Estimates, from a fitted model

ML-estimated bandgap [eV]
Dy2LiAg3Se0.25S4.75 = 2.19
Ag3SbS4 = 1.47
CsSr4Fe5S12 = 0.73
CsPb2Br2.3Cl2.7 = 4.07
K3Sb0.8O0.2 = 1.02
Ca0.6Ba0.4O (space group Fm-3m, cubic) = 5.46
K2Ag1.7Tl0.3SnSe4 = 1.73
Ca19F10Ru2S9 (space group P-1, triclinic) = 2.02
Be0.5Zn0.5Se = 3.74
Sr3FeSe4F (space group Pnma) = 1.20
Ho3PrS6 = 2.28
RbCuBr3 = 1.73
Fe2Ni5B5O9F11 = 3.54
Na9Be3N5 = 1.94
Cr(AgTe)3 = 0.43
BaScAgGeSe5 = 1.60